| formula | symmetry | method | result |
|---|---|---|---|
| Mg₃Co₂ | P4/mbm, No. 127 | ML-r²SCAN | imaginary dielectric function ε2 (interband only) at 0.75 eV 37 |
| Hf₈ScMoC₆N₄ | P3m1, No. 156 | ML-r²SCAN | imaginary dielectric function ε2 (interband only) at 0.75 eV 37 |
| orthorhombic Hf₃AlN(001)/cubic InP(110) | - | ML-r2SCAN+rVV10 | smallest cross-interface atomic separation 2.5 angstrom |
| WCo₃ | P6̄m2, No. 187 | ML-r²SCAN | reflectance at a wavelength of 633 nm 67 % |